Values estimated by a neural network for materials that may not exist.

| crystal | space group | system | functional | remark | result |
|---|---|---|---|---|---|
| tetragonal Ba3In2S5Cl2 | I4/mmm, No. 139 | - | ML-r²SCAN | - | static dielectric constant 21 |
| Mo(110) on Pt-ended PtCoO2(0001) (delafossite structure) | - | - | ML-r²SCAN+rVV10 | this method failed a lab check | interface separation energy 6.3 J/m^2 |
| SiGe(100)–PdCoO2 interface | - | - | ML-r²SCAN with HSE06 band edges | this method failed a lab check | ΦBn 0.5 eV |
| LiGa5S8 | C2 | Li vacancy, in the growth that favours it most | ML-r²SCAN+rVV10 with HSE06 band edges | further charges may be stable | defect formation energy E^f for a mid-gap Fermi level 0.4 eV |